Machine-learning estimates, not calculations

## zircon (O$_{4}$SiZr), pair made of Ga substituting for O and an interstitial Cl atom ($\mathrm{Ga_{O}}$–$\mathrm{Cl_{i}}$)
ML-HSE06 results
binding energy ($\mathrm{Ga_{O}}^{1-}$ + $\mathrm{Cl_{i}}^{0}$ ⇌ ($\mathrm{Ga_{O}}$–$\mathrm{Cl_{i}}$)$^{1-}$, isolated defects minus complex): 1.45 eV

## diamond cubic Si (Fd-3m), interstitial Cr next to interstitial H
ML-predicted HSE06 results
binding energy ($\mathrm{Cr_{i}}^{1+}$ + $\mathrm{H_{i}}^{1-}$ ⇌ ($\mathrm{Cr_{i}}$–$\mathrm{H_{i}}$)$^{0}$, isolated defects minus complex): 1.61 eV

## baddeleyite-type HfO$_{2}$, pair made of Be substituting for Hf and Te substituting for O ($\mathrm{Be_{Hf}}$–$\mathrm{Te_{O}}$)
ML-HSE06 results
remark: shallow levels aren't counted
(4+/2+) defect level above the top of the valence band: 1.43 eV

## AsGa, pair made of As on the Ga site and a Ga monovacancy ($\mathrm{As_{Ga}}$–$\mathrm{V_{Ga}}$)
estimated HSE06 results
binding energy ($\mathrm{As_{Ga}}^{2+}$ + $\mathrm{V_{Ga}}^{1-}$ ⇌ ($\mathrm{As_{Ga}}$–$\mathrm{V_{Ga}}$)$^{1+}$, isolated defects minus complex): 0.99 eV

## OZn, pair made of Re substituting for Zn and an interstitial Ni atom ($\mathrm{Re_{Zn}}$–$\mathrm{Ni_{i}}$)
surrogate HSE06 results
binding energy ($\mathrm{Re_{Zn}}^{2+}$ + $\mathrm{Ni_{i}}^{1+}$ ⇌ ($\mathrm{Re_{Zn}}$–$\mathrm{Ni_{i}}$)$^{3+}$, isolated defects minus complex): -0.8 eV

## wurtzite AlN (P63mc), Ga on Al's site next to In on Al's site
ML-estimated HSE06 results
binding energy (neutral pair from neutral constituents, isolated defects minus complex): -0.01 eV

## GaN, pair made of Hf substituting for Ga and an interstitial Be atom ($\mathrm{Hf_{Ga}}$–$\mathrm{Be_{i}}$)
surrogate HSE06 results
binding energy ($\mathrm{Hf_{Ga}}^{1+}$ + $\mathrm{Be_{i}}^{2+}$ ⇌ ($\mathrm{Hf_{Ga}}$–$\mathrm{Be_{i}}$)$^{3+}$, isolated defects minus complex): -0.89 eV

## InGaZnO4 (P2/m), La on In's site next to Zr on Zn's site, an ordered alloy
ML-HSE06 results
binding energy (neutral pair from neutral constituents, isolated defects minus complex): 0.13 eV

## 4H-SiC (P63mc), C on Si's site next to Fe on Si's site
ML-HSE06 results
binding energy ($\mathrm{C_{Si}}^{0}$ + $\mathrm{Fe_{Si}}^{0}$ ⇌ ($\mathrm{C_{Si}}$–$\mathrm{Fe_{Si}}$)$^{0}$, isolated defects minus complex): 0.26 eV

## beta-Ga$_{2}$O$_{3}$, pair made of Ti substituting for Ga and an interstitial Li atom ($\mathrm{Ti_{Ga}}$–$\mathrm{Li_{i}}$)
ML-estimated HSE06 results
binding energy (neutral pair from neutral constituents, isolated defects minus complex): 0.03 eV

## beta-Si3N4 (P63/m), Fe on Si's site next to P on Si's site
ML-HSE06 results
binding energy ($\mathrm{Fe_{Si}}^{0}$ + $\mathrm{P_{Si}}^{1+}$ ⇌ ($\mathrm{Fe_{Si}}$–$\mathrm{P_{Si}}$)$^{1+}$, isolated defects minus complex): 0.21 eV

## monoclinic O$_{2}$Zr, pair made of C substituting for O and a Zr monovacancy ($\mathrm{C_{O}}$–$\mathrm{V_{Zr}}$)
ML-estimated HSE06 results
remark: shallow levels aren't counted
(2+/0) defect level above the top of the valence band: 2.76 eV

## 2H-WS2 (P63/mmc), Fe on W's site next to O on S's site
ML-HSE06 results
binding energy ($\mathrm{Fe_{W}}^{0}$ + $\mathrm{O_{S}}^{0}$ ⇌ ($\mathrm{Fe_{W}}$–$\mathrm{O_{S}}$)$^{0}$, isolated defects minus complex): 0.05 eV

## BAs (F-43m), Ca migration by the interstitial mechanism, zinc-blende, charge +2
surrogate r²SCAN results
migration barrier: 2.02 eV

## h-BN (P63/mmc), C on B's site next to Ni on B's site
ML-estimated HSE06 results
remark: shallow levels aren't counted
(1-/2-) defect level above the top of the valence band: 4.61 eV

## ordered Hf$_{0.5}$Zr$_{0.5}$O$_{2}$ (#7), pair made of P substituting for Hf and Zn substituting for Zr ($\mathrm{P_{Hf}}$–$\mathrm{Zn_{Zr}}$), ordered mixed crystal
surrogate HSE06 results
remark: shallow levels aren't counted
(1+/1-) defect level above the top of the valence band: 1.13 eV

## GaSb, vacancy-mediated Ti diffusion on the Ga sublattice, net charge -4
ML-estimated r²SCAN results
migration barrier: 1.94 eV

## Si2N2O (Cmc21), Cl on O's site next to O on N's site
surrogate HSE06 results
remark: shallow levels aren't counted
(2+/0) defect level above the top of the valence band: 3.35 eV

## cubic O$_{3}$Sc$_{2}$ (#206), pair made of P substituting for O and Zr substituting for Sc ($\mathrm{P_{O}}$–$\mathrm{Zr_{Sc}}$)
ML-HSE06 results
binding energy (neutral pair from neutral constituents, isolated defects minus complex): 3.23 eV

## La$_{2}$O$_{3}$ (#164), vacancy-mediated Se diffusion on the O sublattice, hexagonal, net charge 0
ML-HSE06 results
migration barrier: 2.85 eV

## alpha-quartz O$_{2}$Si (#154), pair made of an interstitial Cu atom and an interstitial Fe atom ($\mathrm{Cu_{i}}$–$\mathrm{Fe_{i}}$)
ML-HSE06 results
remark: shallow levels aren't counted
(2+/1+) defect level above the top of the valence band: 2.98 eV

## Ge, pair made of a substitutional Sn dopant and an interstitial F atom ($\mathrm{Sn_{Ge}}$–$\mathrm{F_{i}}$)
ML-predicted HSE06 results
remark: shallow levels aren't counted
(1+/1-) defect level above the top of the valence band: 0.12 eV

## MgO, pair made of As substituting for O and Li substituting for Mg ($\mathrm{As_{O}}$–$\mathrm{Li_{Mg}}$)
ML-estimated HSE06 results
remark: shallow levels aren't counted
(4+/2+) defect level above the top of the valence band: 0.88 eV

## GeO$_{2}$ (#152), migration of the P interstitial, α-quartz, triply positive
ML-predicted r²SCAN results
migration barrier: 1.43 eV